Approximate values from a learned model for known or invented materials.

formula, symmetry, system, theory, remark, result
indium phosphide, "F-43m, #216", Ni at the In position, "an ML model of the study of a defect (r²SCAN+rVV10, against HSE06's band edges)", further charges may be stable, "defect formation energy E_f (EF at midgap, most favorable chemical potentials) 1.92 eV"
GaMnO2, "P6_3/mmc, #194", "O self-interstitial, growth conditions giving the lowest defect formation energy", ML-r²SCAN with HSE06 band edges, further charges may be stable, defect formation energy at mid-gap 1.42 eV
CaAs2O6, C2/c, "interstitial O, in the growth that favours it most", ML-r²SCAN with HSE06 band edges, further charges may be stable, defect formation energy at mid-gap 2.82 eV
CaIn2P2, "P-6m2, #187", H at an interstitial site, "an ML model of the study of a defect (r²SCAN, against HSE06's band edges)", further charges may be stable, "defect formation energy E_f (EF at midgap, most favorable chemical potentials) 1.64 eV"
AsBaLi, "P-6m2, #187", "Li-site vacancy, growth conditions giving the lowest defect formation energy", ML-r²SCAN+rVV10 with HSE06 band edges, further charges may be stable, defect formation energy at mid-gap 0.63 eV
La3O6Sn, "R-3, #148", Cd at an interstitial site, "an ML model of the study of a defect (r²SCAN, against HSE06's band edges, with one trapped carrier's self-interaction removed)", further charges may be stable, "defect formation energy E_f (EF at midgap, most favorable chemical potentials) 1.67 eV"
SrCa5Te6, P63mc, "As on Te's site, in the growth that favours it most", ML-r²SCAN+rVV10 with HSE06 band edges, further charges may be stable, defect formation energy at mid-gap 0.38 eV
TeO2, P212121, "interstitial Sc, in the growth that favours it most", ML-r²SCAN with HSE06 band edges, further charges may be stable, defect formation energy at mid-gap 3.27 eV
CdK4P2Rb2Te, "R-3m, #166", "Se at the P position, growth conditions giving the lowest defect formation energy", ML-r²SCAN+rVV10 with HSE06 band edges, further charges may be stable, defect formation energy at mid-gap 0.47 eV
CdTe3Zn2, "Imm2, #44", "Zn-site vacancy, growth conditions giving the lowest defect formation energy", ML-r²SCAN with HSE06 band edges, further charges may be stable, defect formation energy at mid-gap 0.51 eV
barium zinc niobate, "P-3m1, #164", "Ga at the Nb position, growth conditions giving the lowest defect formation energy", ML-r²SCAN with HSE06 band edges, further charges may be stable, defect formation energy at mid-gap -0.24 eV
Ga7AlP8, F-43m, Cr on Ga's site, "an ML model of the study of a defect (r²SCAN, against HSE06's band edges)", further charges may be stable, "defect formation energy E_f (EF at midgap, most favorable chemical potentials) 1.49 eV"
BaBe2O8P2, "P-3, #147", "P-on-Ba antisite defect, growth conditions giving the lowest defect formation energy", ML-r²SCAN with HSE06 band edges, further charges may be stable, defect formation energy at mid-gap 4.07 eV
alumina, "Pbcn, #60", "Br at the O position, growth conditions giving the lowest defect formation energy", ML-r²SCAN with HSE06 band edges, further charges may be stable, defect formation energy at mid-gap 4.35 eV
RbSSe2Sn, "P-1, #2", "I at the S position, growth conditions giving the lowest defect formation energy", ML-r²SCAN+rVV10 with HSE06 band edges, further charges may be stable, defect formation energy at mid-gap 1.07 eV
HInO4Se, "P-1, #2", "N at the O position, growth conditions giving the lowest defect formation energy", ML-r²SCAN with HSE06 band edges, further charges may be stable, defect formation energy at mid-gap 3.61 eV